Properties predicted by machine learning (not first-principles results):

According to ML-r2SCAN+rVV10, CdAlSbTe [R3m] has a predicted least direct gap slope with log volume of -5.38 eV. At the ML-r2SCAN meta-GGA level, La3Mg2CuO9 [P21/c] shows a distance to the next valence band of its spin of 0.000 eV. According to ML-r2SCAN meta-GGA, ScCuSb4Ga [P4/mmm] has a permittivity at 633 nm (ε2) of 25.4. According to ML-HSE06 hybrid DFT, Li3Be3As2Sb [P4/nmm] has a predicted least direct gap of 1.20 eV.